{"compound": "Mg2SnGeP4", "space_group": "I-4", "method": "ML-r2SCAN meta-GGA", "largest clamped film e31f [C/m²]": 0.15}
{"compound": "Y4Ga4O11", "space_group": "#1", "method": "ML-r2SCAN meta-GGA", "largest clamped film e31f [C/m²]": 1.0}
{"compound": "Zn3ZrS5", "space_group": "#157", "method": "ML-r2SCAN+rVV10 and r2SCAN", "largest clamped film e31f [C/m²]": 0.22}
{"compound": "YMo4O9", "space_group": "#1", "method": "ML-r2SCAN and PBEsol+U", "largest clamped film e31f [C/m²]": 1.3}
{"compound": "Sr4BiSbO", "space_group": "I4mm", "method": "ML-r2SCAN+rVV10 and r2SCAN", "largest clamped film e31f [C/m²]": 0.5}
{"compound": "RbGe3NbO9", "space_group": "#188", "method": "ML-r2SCAN meta-GGA", "largest clamped film e31f [C/m²]": 0.04}
{"compound": "KNdMnWO6", "space_group": "#4", "method": "ML-r2SCAN+U and PBEsol+U", "largest clamped film e31f [C/m²]": 0.4}
{"compound": "CuGa2AsTe2", "space_group": "#119", "method": "ML-r2SCAN meta-GGA", "largest clamped film e31f [C/m²]": 0.14}